Au(111) on GeO2(110) (rutile structure) | ML-r2SCAN+rVV10 with HSE06 band edges | n-type SBH: 0.44 eV
Ru(0001) on SiC(10−10) (4H structure) | ML-r2SCAN+rVV10 with HSE06 band edges | n-type SBH: 1.75 eV
Mo(110)/diamond-structured C(110) interface | ML-r2SCAN+rVV10 with HSE06 band edges | n-type SBH: 4.14 eV
Be(0001) on NaTaO3(001) (orthorhombic perovskite structure) | ML-r2SCAN+rVV10 with HSE06 band edges | n-type SBH: 0.10 eV